Surrogate-model predictions

At the ML-HSE level, the bromine–nitrogen complex (Br_O–N_O) in alpha-aluminum(III) oxide [#167] shows an association energy (energy released on pairing) for Br_O⁺ + N_O⁰ ⇌ (Br_O-N_O)⁺ of 0.35 eV. At the ML-estimated HSE level, the gallium–niobium complex (Ga_Si–Nb_C) in 4H-carborundum shows an association energy (energy released on pairing) for Ga_Si⁻ + Nb_C⁺ ⇌ (Ga_Si-Nb_C)⁰ of 0.9 eV. At the ML-HSE level, nickel diffusing interstitially in polar orthorhombic hafnium(IV) oxide [#29] (charge state +3) shows a migration barrier of 2.81 eV. At the ML-HSE level, Si on Ga's site next to interstitial Fe in wurtzite GaN [P63mc] shows an association energy (energy released on pairing) for Si_Ga⁺ + Fe_i⁺ ⇌ (Si_Ga-Fe_i)²⁺ of -0.5 eV.